Values estimated by a neural network for known or invented materials.

ML-DFT-r2SCAN gives SnBiSrKO6 (space group F-43m, cubic) a G-modulus of 89 GPa.

ML-DFT-r2SCAN gives AuYTiS3 (space group P2_1/m, monoclinic) a G-modulus of 29.3 GPa.

ML-DFT-r2SCAN predicts that Mo2Zn4Ti2Sr (space group P4/nmm, tetragonal) has a G-modulus of 42.3 GPa.

ML-DFT-r2SCAN gives Ta2Ge2Ir3Rh9 (space group P4/mmm, tetragonal) a G-modulus of 148 GPa.

ML-DFT-r2SCAN predicts that In4Au3PtSr2 (space group P-4m2, tetragonal) has a G-modulus of 15.9 GPa.

ML-DFT-r2SCAN gives NbAgNa2S4 (space group P-42m, tetragonal) a G-modulus of 5.4 GPa.

ML-DFT-r2SCAN predicts that Bi3CuZr5 (space group P6_3/mcm, hexagonal) has a G-modulus of 64 GPa.

ML-DFT-PBEsol gives Nb4TaCo3N (space group C2221) a G-modulus of 97 GPa.

ML-DFT (LDA) gives Au2Ru2Ir2ScMg (space group Fm-3m, cubic) a G-modulus of 76 GPa.

ML-DFT-r2SCAN predicts that Sn6Mg5Ru (space group Immm, orthorhombic) has a G-modulus of 17.0 GPa.

ML-DFT-r2SCAN predicts that BaSn3Ge (space group Cm) has a G-modulus of 16.8 GPa.

ML-r2SCAN+rVV10 predicts that Hg7Sc3B14Te14Se4 (space group Fm-3m, cubic) has a G-modulus of 22.4 GPa.